Output of a DFT surrogate for materials that may not exist.

Within ML-HSE06, a Cd_i center in magnesium cadmium telluride MgCdTe2 in P-3m1 (remark: further charges may be stable) is found to have a (+1/0) charge transition level above the VBM of 0.87 eV.
Within ML-r²SCAN with hybrid band edges, amorphous Mg0.9Ti0.1O1.1 on Si (remark: a learned potential made the glass; this method failed a lab check) is found to have a CBO (Mg0.9Ti0.1O1.1 − Si) of 1.50 eV.
A (103) slab of potassium palladium bromide K2PdBr4 in P4/mmm was studied in ML-r²SCAN+rVV10, where its γ_surf equals 0.24 J/m².
Within ML-r²SCAN+rVV10, PbTi3O7(001) (P2_1/m) deposited on La2Si2O7(001) (P2_1/c) (remark: this method failed a lab check) is found to have a work of interfacial separation of 1.37 J/m².
A (001) slab of titanium gold phosphide TiAuP in Pm was studied in ML-r2SCAN, where its r²SCAN adsorption energy of H equals -0.06 eV.
Within ML-r2SCAN, Ba4Al6O12Se in I-43m is found to have a shear modulus G of 37.4 GPa.
Rb2SeI4 in I4/mmm was studied in ML-r²SCAN+rVV10, where its ΔHf equals -0.97 eV/atom.
Hf3CuPIrPd8 in Immm was studied in ML-r2SCAN, where its B0 equals 194 GPa.
the In0.125Ga0.875As0.8125Sb0.1875–In0.3125Ga0.6875As0.9375P0.0625 heterointerface, pseudomorphic on InP(001) was studied in ML-HSE06 + spin-orbit coupling (remark: this method failed a lab check), where its VBO (In0.125Ga0.875As0.8125Sb0.1875 − In0.3125Ga0.6875As0.9375P0.0625) equals 0.18 eV.
Within ML-r²SCAN+U, the potassium rubidium copper iodide KRbCuI4 in Ima2 is found to have an estimated band gap of 0.24 eV.
Within ML-r2SCAN, Zr16Si7Pt in P4/mbm (remark: without LO-TO splitting) is found to have a maximum zone-center phonon frequency (no LO-TO splitting) of 364 cm⁻¹.
Within ML-r2SCAN, MgZnSiO4 in Pnma (temperature: 300) is found to have a mean κ_lat at 300 K with no phonon–isotope scattering (r2SCAN phonon BTE) of 5.5 W/(m·K).
the aluminum chromium vanadium oxide Al2CrV3O12 in C2/m was studied in ML-HSE06, on the structure from r²SCAN+U, where its ε_inf equals 5.12.
Within ML-r2SCAN, the crystalline MoRe/Al2O3 interface, interfacial oxygen 7 nm⁻² (remark: a learned potential made the glass; this method failed a lab check) is found to have an effective work function of the metal on the dielectric of 5.18 eV.
Li2AlRhTi2O8 in P4_32_12 was studied in ML-r2SCAN, where its shear modulus G equals 72 GPa.
Within ML-RPBE, the (10-1) surface of Li5SnAs3 in C2/c is found to have a RPBE ΔE_ads(*H) of 0.12 eV.
AlCa on amorphous HfSiO4 was studied in ML-r2SCAN (remark: a learned potential made the glass), where its W_sep (unrelaxed) equals 2.18 J/m².
the GaP–GaAs0.5P0.5 heterointerface, pseudomorphic on Al0.75Ga0.25P(001) was studied in ML-HSE06 + spin-orbit coupling (remark: this method failed a lab check), where its VBO (GaP − GaAs0.5P0.5) equals -0.37 eV.
Zn3SeS2 in I-4m2 was studied in ML-r2SCAN, where its shear modulus G equals 33.4 GPa.
Within an ML model of the study of adsorption in HSE06+D4 (starting from r²SCAN's structures), a (01-12)-oriented intermetallic ZrPt3In2 surface in P-3m1 is found to have an energy of adsorption of nitrogen from D4-corrected HSE06 of -0.31 eV.
the Hg0.4375Cd0.5625Te–Hg0.25Mg0.75Te heterointerface, pseudomorphic on Zn0.375Cd0.625Te(001) was studied in ML-HSE06 + spin-orbit coupling (remark: this method failed a lab check), where its VBO (Hg0.4375Cd0.5625Te − Hg0.25Mg0.75Te) equals 0.60 eV.
Within ML-r²SCAN+rVV10, amorphous Al74La15Si11 oxide (remark: a learned potential made the glass) is found to have a tensile modulus of 119 GPa.
Within ML-r2SCAN, BeGeAsP in I212121 is found to have a B0 of 84 GPa.
Na3PbNb4O12 in Im-3 was studied in ML-HSE06, where its estimated band gap equals 0.00 eV.